ordered DyTa₀.₇₅Nb₀.₂₅O₄ [Pnn2] by ML-HSE -> static εr 24
NaTlGeW₂O₉ [P1], at 300 K by ML-r²SCAN -> κL (isotopically pure) 1.1 W m⁻¹ K⁻¹
Ge/Zn0.875Mg0.125S on Si0.4375Ge0.5625(110) by ML-HSE06 + SOC (remark: this method failed a lab check) -> barrier height for electrons going from the first layer to the second layer 0.1 eV
a-La₀.₄₅Si₀.₃₇Al₀.₁₈O₀.₆₁N₀.₇₁₆ by ML-r2SCAN+rVV10 (remark: a learned potential made the glass) -> material density 4.9 g cm⁻³